# ML estimates

Th8Np2Al2S23 (R-3m), S on Np's site by ML-HSE06 (remark: further charges may be stable) => (+/0) charge transition level above the VBM 0.7 eV
tetragonal HgB2Te4 (I-42m) by ML-r2SCAN+rVV10 => formation enthalpy 0.1 eV atom⁻¹
monoclinic Mg4Sn3O10 (C2) by ML-HSE06 => optical permittivity ε_opt 3.3
film of a-Zn0.8Si0.2O1.2 on GaAs by ML-r2SCAN with hybrid band edges (remark: a learned potential made the glass; this method failed a lab check) => band offset CBM(Zn0.8Si0.2O1.2) − CBM(GaAs) 0.3 eV